Machine-learning estimates, not calculations

{"compound": "Zr(0001) on a polar orthorhombic hafnia-structured ZrO2(100) substrate", "method": "ML-predicted r²SCAN+rVV10", "remark": "this method failed a lab check: a work of adhesion's change between two substrates", "ideal work of separation (W_sep) [J/m2]": 2.66}
{"compound": "tetragonal Ni2B(101) on top of body-centered cubic Li(100)", "method": "ML-predicted r²SCAN+rVV10", "separation work [J/m2]": 2.72}
{"compound": "monoclinic Pd7Se2(001) on top of cubic LaMg(100)", "method": "ML-predicted r²SCAN+rVV10", "separation work [J/m2]": 4.48}